# Approximate values from a learned model for possibly hypothetical materials

Pnma LaCrO3(100) on R-3m NaHoS2(0001) by ML-r2SCAN+rVV10 with HSE06 band edges (remark: 4f levels left out) → valence offset (film less substrate) -1.38 eV
cubic NaCl(110)/rhombohedral SrZrN2(10-14) by ML-r2SCAN+rVV10 with HSE06 band edges → valence offset (film less substrate) -3.82 eV
monoclinic ScNbO4(110)/cubic Rb2Se(110) by ML-r2SCAN+rVV10 with HSE06 band edges → valence offset (film less substrate) -2.53 eV
tetragonal CsAgO(110)/cubic Li2O(111) by ML-r2SCAN+rVV10 with HSE06 band edges → valence offset (film less substrate) 0.21 eV